ML-r2SCAN+rVV10 gives cubic ScPd3(100) on rhombohedral InBO3(10-14) (remark: this method failed a lab check) a work of interfacial separation of 1.84 J m⁻². ML-DFT-r2SCAN predicts that calcium pyroselenite (CaSe2O5) (P4_2/mnm) has an average linear thermal expansion coefficient at 300 K of 15.8 ppm/°C. ML-r2SCAN with HSE06 band edges predicts that the point defect H_i in silver orthovanadate (Ag3VO4) (P-43m) (remark: further charges may be stable) has a (0/+1) defect level above the top of the valence band of 1.62 eV. an ML model of a dielectric-dependent hybrid + SOC gives the junction between β-(AlxGa1−x)2O3 (x = 0.25) and β-Al0.75In0.5Ga0.75O3, (010) orientation, at the in-plane lattice constant of β-Al0.75Ga1.25O3 (remark: this method failed a lab check) a conduction band offset of β-Al0.75In0.5Ga0.75O3 with respect to β-Al0.5Ga1.5O3 of -0.63 eV. ML-DFT-r2SCAN gives crystalline Hf3TaC4/amorphous HfSiO4 (remark: a learned potential made the glass; this method failed a lab check) a WF_eff of 4.35 eV. ML-r2SCAN+rVV10 predicts that tetragonal MgGeAs2(001) on cubic YNi2(100) (remark: this method failed a lab check) has a work of interfacial separation of 3.00 J m⁻². ML-r2SCAN+rVV10 with HSE06 band edges predicts that Si-terminated X1 oxyorthosilicate-structured La2SiO5(010) with a Ru(0001) overlayer has an electron barrier height of 2.34 eV. ML-DFT-r2SCAN gives Mn24GeRh7 (P-4m2) an average linear thermal expansion coefficient at 300 K of 13.1 ppm/°C. ML-r2SCAN+rVV10 gives a-B2O3-Al2O3 (molar ratio 64:36) (remark: a learned potential made the glass) a formation energy per atom of -2.75 eV atom⁻¹. ML-r2SCAN+rVV10 predicts that monolayer PdS2 on Ag(111) has an ideal work of separation (unrelaxed) of 0.78 J m⁻². ML-DFT-r2SCAN predicts that Mg2ZnSeO6 (C2/c) has a hole mass of 3.6 m₀. ML-r2SCAN and HSE06 gives Pb6PtRu2O12Cl2 (Aea2) a static dielectric constant ε_0 of 33.0.